Estimates for ideal, clean interfaces

Within ML-estimated r2SCAN+rVV10, hexagonal AuSn (10-10)/trigonal Ti2O (10-10) is found to have a work of separation of 3.21 J/m².
tetragonal CuAl2 (211)/cubic Au (111) was studied in ML-estimated r2SCAN+rVV10, where its work of separation equals 2.54 J/m².
Fm-3m TaN(100) on Fm-3m LiCl(100) was studied in ML-estimated r2SCAN+rVV10 (remark: this method failed a lab check: work of separation), where its work of separation equals 0.67 J/m².
Within ML-estimated r2SCAN+rVV10, cubic HfMo2 (111)/cubic CeO2 (110) (remark: this method failed a lab check: work of separation) is found to have a work of separation of 2.6 J/m².
Pm-3m Ca3SnO(110) on Pmc21 AlGaN2(010) [wurtzite (10-10)] was studied in ML-estimated r2SCAN+rVV10, where its work of separation equals 1.52 J/m².
Within ML-estimated r2SCAN+rVV10, K (110) on top of CoSi2 (111) (fluorite type) (remark: this method has passed no lab check, and failed one on pairs that react) is found to have a work of separation of 1.28 J/m².
P-6m2 MoC(10-10) on Fm-3m HoS(100) was studied in ML-estimated r2SCAN+rVV10, where its work of separation equals 2.15 J/m².
Fm-3m HfB12(111) on Pm-3m YbHg(110) was studied in ML-estimated r2SCAN+rVV10, where its work of separation equals 3.27 J/m².